Estimated by a model fitted to DFT

Task: estimate the surrogate r2SCAN+rVV10 result for cubic CsPbBr₃(100) on tetragonal AlInAs₂(001) [zincblende (100)].
Answer: work of separation 0.71 J/m²

Q: What does surrogate r2SCAN+rVV10 give for antifluorite Ir₂P(100) on η′-Cu₆Sn₅(001)?
A: The work of separation is 3.25 J/m².

Task: estimate the surrogate r2SCAN+rVV10 result for rhombohedral Ga₂O₃(0001) on trigonal GaPO₄(0001).
Answer: work of separation 2.7 J/m²

Q: What does surrogate r2SCAN+rVV10 give for hexagonal SrAg₅(0001) on cubic CaS(100) (remark: this method failed a lab check: work of separation)?
A: The work of separation is 0.68 J/m².

Q: What does surrogate r2SCAN+rVV10 give for F-43m BN(111)B on P-31m CaSb2O6(11-20)?
A: The work of separation is 2.79 J/m².

Task: estimate the surrogate r2SCAN+rVV10 result for Fm-3m Th(111) on C2/m Pt3Si(110).
Answer: work of separation 4.1 J/m²

Task: estimate the surrogate r2SCAN+rVV10 result for cubic CdTe(111)A on rhombohedral MoS₂(0001).
Answer: work of separation 0.29 J/m²

Task: estimate the surrogate r2SCAN+rVV10 result for tetragonal Ta₂Se(001) on tetragonal MoSi₂(110).
Answer: work of separation 0.84 J/m²

Task: estimate the surrogate r2SCAN+rVV10 result for rhombohedral ZnPtF₆(011̄2) on orthorhombic BiVO₄(010).
Answer: work of separation 0.77 J/m²

Q: What does surrogate r2SCAN+rVV10 give for I4/m Nb4N5(001) on Ibam Ba2ZnSb2(010) (remark: this method failed a lab check: work of separation)?
A: The work of separation is 1.24 J/m².

Task: estimate the surrogate r2SCAN+rVV10 result for rhombohedral Y₆WO₁₂(101̄1) on PbFCl-type LaSF(001).
Answer: work of separation 1.08 J/m²

Task: estimate the surrogate r2SCAN+rVV10 result for tetragonal HfH₂(112) on bcc Cr(110).
Answer: work of separation 2.84 J/m²

Q: What does surrogate r2SCAN+rVV10 give for F-43m AlSb(110) on I-42d ZnSiAs2(110)?
A: The work of separation is 0.88 J/m².

Task: estimate the surrogate r2SCAN+rVV10 result for tetragonal PtS(110) on anti-Ruddlesden–Popper Ca₄Bi₂O(001).
Answer: work of separation 1.58 J/m²

Q: What does surrogate r2SCAN+rVV10 give for tetragonal YSi₂(001) on orthorhombic SrZrO₃(010) (remark: this method failed a lab check: work of separation)?
A: The work of separation is 1.35 J/m².

Task: estimate the surrogate r2SCAN+rVV10 result for Pb(111)/TiN(001) (remark: this method has passed no lab check, and failed one on pairs that react).
Answer: work of separation 0.89 J/m²

Q: What does surrogate r2SCAN+rVV10 give for tetragonal AlGaAs₂(100) [zincblende (110)] on orthorhombic InS(100)?
A: The work of separation is 1.04 J/m².

Task: estimate the surrogate r2SCAN+rVV10 result for D022 NbGa₃(001) on C15 NdPt₂(110).
Answer: work of separation 3.13 J/m²

Task: estimate the surrogate r2SCAN+rVV10 result for P42/mnm GeO2(101) on P42/mnm MgF2(101).
Answer: work of separation 1.89 J/m²

Task: estimate the surrogate r2SCAN+rVV10 result for CaCu5-type ThIr₅(101̄0) on δ-NbN(100).
Answer: work of separation 3.37 J/m²

Task: estimate the surrogate r2SCAN+rVV10 result for tetragonal Nb₅Ge₃(110) on orthorhombic Co₂Si(100).
Answer: work of separation 4.97 J/m²

Task: estimate the surrogate r2SCAN+rVV10 result for tetragonal CdSnAs₂(101) on tetragonal MgF₂(110).
Answer: work of separation 0.39 J/m²

Task: estimate the surrogate r2SCAN+rVV10 result for C2/m TaAs2(20-1) on Fm-3m Co2MnGa(110).
Answer: work of separation 2.73 J/m²

Task: estimate the surrogate r2SCAN+rVV10 result for Fm-3m SrO(100) on R-3 NiTiO3(0001).
Answer: work of separation 1.59 J/m²